Estimates for ideal, clean interfaces

| Formula | Functional | Remark | W_sep [J/m2] |
|---|---|---|---|
| R-3m TlSbTe2(0001) on Fd-3m Si(100) | ML-predicted r2SCAN+rVV10 | - | 0.7 |
| cubic LaSe(100)/cubic TbAs(100) | ML-predicted r2SCAN+rVV10 | - | 1.5 |
| cubic Cu(110)/cubic V₃Sn(110) | ML-predicted r2SCAN+rVV10 | - | 4.3 |
| trigonal BaMg₂As₂(101̄1)/tetragonal Sr₄As₂O(110) | ML-predicted r2SCAN+rVV10 | - | 0.9 |
| cubic YAg(110)/hexagonal TaB₂(101̄2) | ML-predicted r2SCAN+rVV10 | - | 3.3 |
| hexagonal Ti₂AlC(0001)/hexagonal K₃Bi(101̄0) | ML-predicted r2SCAN+rVV10 | this method failed a lab check: work of separation | 1 |
| tetragonal MgH₂(100)/orthorhombic GeSe(001) | ML-predicted r2SCAN+rVV10 | - | 0.3 |
| Pm-3m TaIr3(111) on Fm-3m BaO(100) | ML-predicted r2SCAN+rVV10 | this method failed a lab check: work of separation | 1.3 |
| Al(111)–CaTiO₃(100) interface | ML-predicted r2SCAN+rVV10 | this method failed a lab check: a work of adhesion's change between two substrates | 1 |
| cubic Al(111)/cubic RbCl(100) | ML-predicted r2SCAN+rVV10 | this method failed a lab check: work of separation | 0.3 |
| I4/mcm Co2B(101) on Fm-3m NiSi2(111) | ML-predicted r2SCAN+rVV10 | - | 4 |
| Pm-3m ZrRu(110) on P4/mbm V3B2(100) | ML-predicted r2SCAN+rVV10 | - | 4.7 |